Output of a DFT surrogate for materials that may not exist

compound	functional	remark	result
β-Al0.25In0.25Ga1.5O3/β-AlGaO3 heterojunction, strained to β-Al0.75Ga1.25O3 (−201)	an ML model of a dielectric-dependent hybrid with spin–orbit coupling	this method failed a lab check	conduction-band offset (β-AlGaO3 minus β-Al0.25In0.25Ga1.5O3) 0.80 eV
Ba0.5Sr0.5Zr0.75Ti0.25O3/PbZrO3 on BaZr0.5Sn0.5O3(001)	an ML model of a dielectric-dependent hybrid with spin–orbit coupling	this method failed a lab check	conduction-band offset (PbZrO3 minus Ba0.5Sr0.5Zr0.75Ti0.25O3) 0.05 eV
Ba0.5Sr0.5Hf0.75Ti0.25O3/SrZr0.5Sn0.5O3 on CaZr0.5Ge0.5O3(001)	an ML model of a dielectric-dependent hybrid with spin–orbit coupling	this method failed a lab check	conduction-band offset (SrZr0.5Sn0.5O3 minus Ba0.5Sr0.5Hf0.75Ti0.25O3) 1.82 eV
SrSnO3/LaScO3 on LaInO3(001)	an ML model of a dielectric-dependent hybrid with spin–orbit coupling	this method failed a lab check	conduction-band offset (LaScO3 minus SrSnO3) 2.68 eV
Pb0.5Ca0.5HfO3/Pb0.5Sr0.5SnO3 heterojunction, strained to SrHfO3 (001)	an ML model of a dielectric-dependent hybrid with spin–orbit coupling	this method failed a lab check	conduction-band offset (Sr0.5Pb0.5SnO3 minus Ca0.5Pb0.5HfO3) -1.82 eV
LaInO3/AgNb0.5Ta0.5O3 heterojunction, strained to SrSn0.75Ti0.25O3 (001)	an ML model of a dielectric-dependent hybrid with spin–orbit coupling	this method failed a lab check	conduction-band offset (AgTa0.5Nb0.5O3 minus LaInO3) -1.74 eV
KTaO3/SrSn0.5Zr0.5O3 heterojunction, strained to SrTiO3 (001)	an ML model of a dielectric-dependent hybrid with spin–orbit coupling	this method failed a lab check	conduction-band offset (SrZr0.5Sn0.5O3 minus KTaO3) 2.77 eV
Ag0.5K0.5NbO3/Y0.5La0.5ScO3 heterojunction, strained to NdGaO3 (001)	an ML model of a dielectric-dependent hybrid with spin–orbit coupling	this method failed a lab check	conduction-band offset (La0.5Y0.5ScO3 minus K0.5Ag0.5NbO3) 3.35 eV
β-Al0.5In0.5GaO3/β-Al1.25Ga0.75O3 on β-Ga2O3(001)	an ML model of a dielectric-dependent hybrid with spin–orbit coupling	this method failed a lab check	conduction-band offset (β-Al1.25Ga0.75O3 minus β-Al0.5In0.5GaO3) 1.12 eV
Ba0.5Ca0.5HfO3/Ba0.5Sr0.5GeO3 on SrGeO3(001)	an ML model of a dielectric-dependent hybrid with spin–orbit coupling	this method failed a lab check	conduction-band offset (Ba0.5Sr0.5GeO3 minus Ba0.5Ca0.5HfO3) -3.47 eV
β-Al1.25In0.5Ga0.25O3/β-Ga2O3 on β-AlGaO3(−201)	an ML model of a dielectric-dependent hybrid with spin–orbit coupling	this method failed a lab check	conduction-band offset (β-Ga2O3 minus β-Al1.25In0.5Ga0.25O3) -0.54 eV
β-Ga1.5Al0.5O3/β-Ga0.75Al1.25O3 heterojunction, strained to β-Ga2O3 (−201)	an ML model of a dielectric-dependent hybrid with spin–orbit coupling	this method failed a lab check	conduction-band offset (β-Al1.25Ga0.75O3 minus β-Al0.5Ga1.5O3) 0.69 eV
β-Ga0.75Al1.25O3/β-Ga1.25Al0.75O3 heterojunction, strained to β-AlGaO3 (−201)	an ML model of a dielectric-dependent hybrid with spin–orbit coupling	this method failed a lab check	conduction-band offset (β-Al0.75Ga1.25O3 minus β-Al1.25Ga0.75O3) -0.48 eV
PbGe0.75Ti0.25O3/LaAlO3 heterojunction, strained to La0.5Bi0.5AlO3 (001)	an ML model of a dielectric-dependent hybrid with spin–orbit coupling	this method failed a lab check	conduction-band offset (LaAlO3 minus PbTi0.25Ge0.75O3) 1.89 eV
Sr0.5Pb0.5Sn0.75Ti0.25O3/Pb0.5Sr0.5HfO3 heterojunction, strained to KNbO3 (001)	an ML model of a dielectric-dependent hybrid with spin–orbit coupling	this method failed a lab check	conduction-band offset (Sr0.5Pb0.5HfO3 minus Sr0.5Pb0.5Sn0.75Ti0.25O3) 0.02 eV
Sr0.5Ca0.5Zr0.25Ti0.75O3/La0.5Bi0.5InO3 on Sr0.5Pb0.5HfO3(001)	an ML model of a dielectric-dependent hybrid with spin–orbit coupling	this method failed a lab check	conduction-band offset (La0.5Bi0.5InO3 minus Sr0.5Ca0.5Zr0.25Ti0.75O3) 0.95 eV